crystal	symmetry	method	B [GPa]
AgTe4Zr	C2/m, No. 12	ML-r²SCAN+rVV10	36